Learned estimates of DFT results

crystal, theory, result
tetragonal Ca₄As₂O(001) on an orthorhombic Sr₂SnS₄(100) substrate, ML-r²SCAN+rVV10 with HSE06 band edges, valence-band offset (Ca₄As₂O minus Sr₂SnS₄) 2.34 eV
"rock-salt KI(110) on an orthorhombic YCuS₂(001) substrate, lattice match 2", ML-r²SCAN+rVV10 with HSE06 band edges, valence-band offset (KI minus YCuS₂) -0.67 eV
Fm-3m HfO2(110) on R-3m CaCN2(01-12), ML-r²SCAN+rVV10 with HSE06 band edges, valence-band offset (HfO₂ minus CaCN₂) -0.92 eV
cubic Li₂Te(111) on a cubic BeSe(110) substrate, ML-r²SCAN+rVV10 with HSE06 band edges, valence-band offset (Li₂Te minus BeSe) 1.35 eV
layered LiNbO₂(0001) on a cubic BaSnO₃(100) substrate, ML-r²SCAN+rVV10 with HSE06 band edges, valence-band offset (LiNbO₂ minus BaSnO₃) 2.76 eV
"cubic Li₂S(111) on a cubic PbTe(110) substrate, lattice match 2", ML-r²SCAN+rVV10 with HSE06 band edges, valence-band offset (Li₂S minus PbTe) -1.03 eV
tetragonal Ca₄As₂O(001) on a tetragonal SrS₂(112) substrate, ML-r²SCAN+rVV10 with HSE06 band edges, valence-band offset (Ca₄As₂O minus SrS₂) 0.45 eV
Pm-3m SrTiO3(100) on Pnma Ca2Si(001), ML-r²SCAN+rVV10 with HSE06 band edges, valence-band offset (SrTiO₃ minus Ca₂Si) -3.27 eV